Estimated by a model fitted to DFT

formula  space group  case  method  binding energy for E_F pinned at mid-gap [eV]
wurtzite GaN  P63mc  interstitial O with P at a site normally held by N as its nearest neighbour  ML-HSE06  0.3